Co2TiO5 (Cmcm) by ML-r²SCAN+rVV10 => shear modulus 84 GPa
intermetallic ZrBeIrGa (F4̄3m, #216) by ML-GW (G0W0@HSE06) => predicted VBM–CBM gap 1.17 eV
As₂B₃P (Imm2, #44) by ML-r2SCAN => shear modulus 150 GPa
KAgF2 (R-3m), (10-14) surface by ML-r2SCAN => E_vac − E_VBM 5.16 eV
GeSe (Cmcm, #63) by ML-HSE06 => predicted VBM–CBM gap 0.43 eV
interface of Ga₀.₃₁₂₅In₀.₆₈₇₅As with Si₀.₆₈₇₅Ge₀.₁₈₇₅Sn₀.₁₂₅ on Si(001) by ML-HSE06 + SOC (remark: this method failed a lab check) => band offset CBM(second layer) − CBM(first layer) 0.16 eV
Mg₂CN₂H (P4/nmm, #129) by ML-DD-r²SCANH => predicted VBM–CBM gap 4.21 eV
amorphous Ge35Si10Se39Te16 by ML-r²SCAN+rVV10 (remark: a learned potential made the glass) => formation energy per atom -0.13 eV per atom
Mn₅O₁₈P₃PuRa₂ (P1, #1) by ML-r²SCAN+U => effective hole mass 9.3 m0
Na3LiCd4B4O12 (P-1) by ML-r2SCAN => ε∞ 3.02
CSbY₃ (010) (Cmcm, #63) by ML-r2SCAN => work function φ 4.09 eV
interface of Ga₀.₀₆₂₅In₀.₉₃₇₅P with GaSb on GaSb(110) by ML-HSE06 + SOC (remark: this method failed a lab check) => band offset VBM(first layer) − VBM(second layer) -0.83 eV
yttrium thorium silver sulfide (YTh₂Ag₂S₃) (I4/mmm, #139), (101) slab by ML-r²SCAN+rVV10 => surface energy per unit area 1.14 J/m²
glassy Si-Hf-Te-Y-O (cation ratio Si:Hf:Te:Y = 28:28:24:20) by ML-r²SCAN+rVV10 (remark: a learned potential made the glass) => density ρ 5.59 g/cc
intermetallic VCoNi₂ (Pmmn, #59) by ML-r2SCAN => incompressibility 222 GPa
Cs2Si2HgS8 (P3) by ML-HSE06 => predicted VBM–CBM gap 2.94 eV
P6₃/mcm Ti₅Si₃ (101̄0)/Pnma NdBO₃ (101) interface by ML-r²SCAN+rVV10 (remark: this method failed a lab check) => work of separation per unit area 1.70 J/m²
BNaP₂S₈Sr (010) (Cc, #9) by ML-r2SCAN => E_vac − E_VBM 5.90 eV
Al₂Ge₄SSi₄ (C2/m, #12) by ML-r2SCAN => ΔHf -0.18 eV per atom
Ca₆S₅Se (C2/m, #12), calcium-site vacancy (V_Ca), growth conditions giving the lowest defect formation energy by ML-r²SCAN with HSE06 band edges (remark: further charges may be stable) => formation energy for EF in the middle of the band gap 1.13 eV
Ca6ZrAuN3 (P4/mmm) by ML-r²SCAN+rVV10 => ΔHf -0.97 eV per atom
CS₄Sc₅ (110) (C2/m, #12) by ML-r²SCAN+D4 => work function φ 3.06 eV
glassy B/Si-doped TeO₂ (9 cation % B and 7 cation % Si) by ML-r²SCAN+rVV10 (remark: a learned potential made the glass) => density ρ 5.25 g/cc
Pm3̄m Ca₃SnO (110)/P6₃/mmc Li₃As (101̄1) interface by ML-r²SCAN+rVV10 with HSE06 band edges => band offset VBM(film) − VBM(substrate) 1.65 eV